Estimates from a network trained on simulations for known or invented materials (not first-principles results).

[ML-r2SCAN with HSE06 band edges] AgZrSr₃O₃F₆ [#2], V(Zr) (remark: further charges may be stable): transition level above valence band (0/-1) = 1.17 eV
[ML-r2SCAN with HSE06 band edges] Sr₇NiO₈ [#156], La(Ni) (remark: further charges may be stable): transition level above valence band (0/-1) = 3.60 eV
[ML-HSE06 hybrid DFT] Os₃Mo₃Ga₁₀Al₆Se₃₆ [#7], Moᵢ (remark: further charges may be stable): transition level above valence band (0/-1) = 1.17 eV
[ML-r2SCAN with HSE06 band edges] ordered In₀.₂₅Ga₀.₇₅P [#215], Mg(Ga) (remark: further charges may be stable): transition level above valence band (0/-1) = 0.05 eV
[ML-r2SCAN with HSE06 band edges] KSnF3 [P-1], F vacancy (remark: further charges may be stable): transition level above valence band (0/-1) = 3.34 eV
[ML-HSE06 hybrid DFT] Rh₂ZnSe₄ [#227], Co(Rh) (remark: further charges may be stable): transition level above valence band (0/-1) = 0.49 eV
[ML-r2SCAN+rVV10 with HSE06 band edges] Zn₂MgTe₃ [#9], N(Te) (remark: further charges may be stable): transition level above valence band (0/-1) = 0.11 eV
[ML-HSE06 hybrid DFT] Sn₂ZnCaAsP₃ [#15], Li(Ca) (remark: further charges may be stable): transition level above valence band (0/-1) = 0.01 eV
[ML-DD-RSH-CAM] Ti₂ZrN₄ [#8], Nᵢ (remark: further charges may be stable): transition level above valence band (0/-1) = 0.89 eV
[ML-r2SCAN with HSE06 band edges] CuDy₃GeSe₇ [#173], Ni(Cu) (remark: further charges may be stable; 4f levels left out): transition level above valence band (0/-1) = 1.71 eV
[ML-r2SCAN with HSE06 band edges] Al5As3S3 [Pmm2], C on As's site (remark: further charges may be stable): transition level above valence band (0/-1) = 0.17 eV
[ML-r2SCAN+rVV10 with HSE06 band edges] Si₂₇SbH₉N₃O₆F₁₂ [#11], V(O) (remark: further charges may be stable): transition level above valence band (0/-1) = 1.80 eV
[ML-r2SCAN meta-GGA] ordered In₀.₅Al₀.₅N [#26], Mg(In) (remark: further charges may be stable): transition level above valence band (0/-1) = 0.44 eV
[ML-r2SCAN with HSE06 band edges] Cs2N2Te [R-3m], N vacancy (remark: further charges may be stable): transition level above valence band (0/-1) = 1.31 eV
[ML-HSE06 hybrid DFT] PdBaTeO₆ [#149], Se(Te) (remark: further charges may be stable): transition level above valence band (0/-1) = 2.45 eV
[ML-HSE06 hybrid DFT] LaAu₃O₆ [#2], V(La) (remark: further charges may be stable): transition level above valence band (0/-1) = 0.68 eV
[ML-r2SCAN with HSE06 band edges] Ga₃Sc₂YS₉ [#62], Mg(Y) (remark: further charges may be stable): transition level above valence band (0/-1) = 0.49 eV
[ML-DD-RSH-CAM] FeZnSe₂ [#122], V(Se) (remark: further charges may be stable): transition level above valence band (0/-1) = 2.39 eV
[ML-r2SCAN with HSE06 band edges] calcium metagermanate (CaGeO₃) [#62], As(O) (remark: further charges may be stable): transition level above valence band (0/-1) = 3.06 eV
[ML-DD-RSH-CAM] HfBaSi₃O₉ [#188], N(O) (remark: further charges may be stable): transition level above valence band (0/-1) = 4.34 eV
[ML-r2SCAN with HSE06 band edges] wurtzite-stannite MgCu₂SiS₄, Ir(Mg) (remark: further charges may be stable): transition level above valence band (0/-1) = 1.57 eV
[ML-r2SCAN with HSE06 band edges] Mo2O5 [C2/c], Pm on Mo's site (remark: further charges may be stable; 4f levels left out): transition level above valence band (0/-1) = 0.77 eV
[ML-HSE06 hybrid DFT] HfNa₂Si₂O₇ [#2], C(O) (remark: further charges may be stable): transition level above valence band (0/-1) = 3.28 eV
[ML-r2SCAN with HSE06 band edges] SnZrMgO₄ [#2], Snᵢ (remark: further charges may be stable): transition level above valence band (0/-1) = 2.15 eV
[ML-HSE06 hybrid DFT] GaAl2N3 [Cc], N on Al's site (remark: further charges may be stable): transition level above valence band (0/-1) = 2.70 eV
[ML-DD-RSH-CAM] Ge3TeSe2 [P3m1], Au on Ge's site (remark: further charges may be stable): transition level above valence band (0/-1) = 0.00 eV
[ML-HSE06 hybrid DFT] gallium(III) sulfide (Ga₂S₃) [#44], Mn(Ga) (remark: further charges may be stable): transition level above valence band (0/-1) = 0.51 eV
[ML-r2SCAN with HSE06 band edges] Au₆Sn₃Cu₂Sr₃BaSe₁₄ [#15], Sn(Sr) (remark: further charges may be stable): transition level above valence band (0/-1) = 1.41 eV
[ML-HSE06 hybrid DFT] SbO₅As [#19], Sn(Sb) (remark: further charges may be stable): transition level above valence band (0/-1) = 1.21 eV
[ML-r2SCAN with HSE06 band edges] high-temperature WLa₂O₆, Y(La) (remark: further charges may be stable): transition level above valence band (0/-1) = 4.11 eV
[ML-r2SCAN meta-GGA] aluminum oxide (Al₂O₃) [#167], Se(Al) (remark: further charges may be stable): transition level above valence band (0/-1) = 5.38 eV
[ML-HSE06 hybrid DFT] copper magnesium tin sulfide (Cu₂MgSnS₄) [#121], Al(Sn) (remark: further charges may be stable): transition level above valence band (0/-1) = 0.10 eV